Estimates from a network trained on simulations for possibly hypothetical materials (not calculations)

With ML-HSE06, we obtain for a copper vacancy in Cu$_{2}$GaYSe$_{4}$ (I-4) (remark: further charges may be stable) a (0/−) defect level above the top of the valence band of 0.1 eV.
Calculations on interstitial H in Rb2Y2PaS6 (C2/m) with ML-r²SCAN+rVV10 with HSE06 band edges (remark: further charges may be stable) yield a (0/−) defect level above the top of the valence band of 1.6 eV.
With ML-HSE06, we obtain for a selenium vacancy in Na$_{2}$Ga$_{2}$SeS$_{2}$ (C2/m) (remark: further charges may be stable) a (0/−) defect level above the top of the valence band of 2.2 eV.
With ML-r²SCAN with HSE06 band edges, we obtain for a substitutional carbon impurity at the oxygen site in Ba$_{3}$(BO$_{3}$)As (P6$_{3}$/mmc) (remark: further charges may be stable) a (0/−) defect level above the top of the valence band of 1.0 eV.
Calculations on a substitutional phosphorus impurity at the sulfur site in Ge$_{3}$Rh$_{2}$S$_{3}$ (R-3) with ML-HSE06 (remark: further charges may be stable) yield a (0/−) defect level above the top of the valence band of 0.0 eV.
Calculations on a substitutional lithium impurity at the zinc site in MgCd$_{2}$Zn$_{2}$S$_{5}$ (I-4m2) with ML-HSE06 (remark: further charges may be stable) yield a (0/−) defect level above the top of the valence band of 0.3 eV.
Calculations on a selenium-on-zinc antisite defect in Zn$_{5}$SeS$_{4}$ (I-4m2) with ML-HSE06 (remark: further charges may be stable) yield a (0/−) defect level above the top of the valence band of 2.2 eV.
With ML-r²SCAN with HSE06 band edges, we obtain for a substitutional vanadium impurity at the yttrium site in YCuO$_{2}$ (R-3m) (remark: further charges may be stable) a (0/−) defect level above the top of the valence band of 2.6 eV.